Values estimated by a neural network for known or invented materials:

The (410) surface plane of iron nickel antimonide (Fe3NiSb3) (Pnma) was studied in ML-RPBE, where its adsorption energy of H by RPBE equals -0.41 eV.